These calculated values have been blurred a little, so none is exact.

For a system consisting of Ba on Hf's site next to Zr on Hf's site in monoclinic HfO2 (P21/c) (remark: the host may rearrange around Ba_Hf–Zr_Hf(0)), the approximate HSE metastable transition level below conduction band (0/-1) is about 3.55 eV.
For Ta alloyed with Au (T = 650 K), the approximate r²SCAN segregation energy at the deepest site is -0.38 eV.
In the case of the β-Al0.5In0.25Ga1.25O3/β-AlInxGa1−xO3 (x = 0.25) interface, coherently strained to (−201)-oriented β-Ga2O3 (remark: this method failed a lab check: barrier for holes), the hole barrier from the first layer into the second from approximate dielectric-dependent hybrid+SOC is 0.06 eV.
In the case of a substitutional Ga atom complexed with a substitutional N atom in Ge, the lowest energy found relative to the nearest pair (charge 0, 4.01 Å apart) from approximate r²SCAN is 0.51 eV.
In the approximate r2SCAN+rVV10 with HSE06 band edges description of 1L-GaTe/1L-HgI2, the electron barrier from the lower sheet into the upper is about 0.11 eV.
Density functional theory with approximate r²SCAN puts the lowest energy found relative to the nearest pair (charge +1, 4.37 Å apart) for an O-on-N substitution complexed with a Sc-on-Al substitution in AlN at 0.3 eV.
We consider Na3PaF8 (001) [I4/mmm] covered by HfSiS (001) [P4/nmm] (remark: this method failed a lab check: work of separation), for which the approximate r2SCAN+rVV10 work of separation is 0.32 J/m².
At the approximate HSE level, the transition level above valence band (-1/-2) for In on Sn's site next to N on O's site in α-SnO (P4/nmm) is 0.58 eV.
System: a C-on-N substitution complexed with a Mg-on-B substitution in hexagonal BN; functional: approximate HSE; transition level below conduction band (+1/0): 4.2 eV.
We report the approximate r²SCAN top of the highest hop in which the guest moves for Cu migration by the vacancy mechanism in ZnTe (F-43m, zinc-blende, on Zn's site, paired with a vacancy of Zn, charge -3) (remark: The guest and the vacancy have formal charges of one sign, so they may repel, and be kept together only by the definition) as 1.08 eV.
